{"formula": "monolayer phosphorene supported on Ru(10-11)", "xc": "ML-r2SCAN+rVV10", "unrelaxed work of separation [J/m²]": 4.9}